These calculated values have been blurred a little, so none is exact.

When N on O's site next to N on O's site in cubic Sc2O3 (Ia-3) is treated with approximate HSE06, the E_bind (neutral defects, energy released on pairing) is about 1.65 eV.
The approximate HSE06 number for the E_bind (neutral defects, energy released on pairing) of Ga on Zn's site next to a vacancy of Zn in InGaZnO4 (P2/m, an ordered alloy) (remark: the host may rearrange around v_Zn(0)) is about 2.51 eV.
In the case of the complex formed by a missing As atom and As-site O in AlAs (remark: the host may rearrange around O_As–v_As(0); O_As–v_As can rearrange into a lower defect), the E_bind (neutral defects, energy released on pairing) from approximate HSE06 is 1.6 eV.
In this work, the E_bind (neutral defects, energy released on pairing) for the complex formed by antisite C on the Si sublattice and Si-site B in 4H-SiC (P63mc) at the approximate HSE06 level is 0.44 eV.
